crystal, symmetry, theory, plasma frequency [eV]
Lu₅Sr₃, P6₃/mcm, ML-r2SCAN meta-GGA, 1.67